Q: What does ML-r2SCAN give for a (0001) slab of Ba<sub>2</sub>CuO<sub>2</sub>F [R-3m]?
A: The surface formation energy is 0.5 J m-2.

Q: What does ML-r2SCAN give for Na<sub>3</sub>SrVCuW<sub>4</sub>O<sub>17</sub> [P-1]?
A: The estimated electronic band gap is 0.5 eV.

Task: estimate the ML-r2SCAN+rVV10 result for P63/mmc WSe2(0001) on Pca21 HfO2(100) (remark: this method failed a lab check).
Answer: work of separation per unit area 0.4 J m-2

Q: What does ML-r2SCAN+rVV10 with HSE06 band edges give for P21 HfZrO4(001) [ferroelectric hafnia (100)] on Ia-3 Sc2O3(100)?
A: The ΔE<sub>v</sub> (film relative to the substrate) is -0.5 eV.